Task: estimate the ML-r²SCAN+rVV10 result for the X1 oxyorthosilicate-structured La2SiO5(100)/Cd(0001) interface (remark: this method failed a lab check).
Answer: work of separation 0.71 J/m²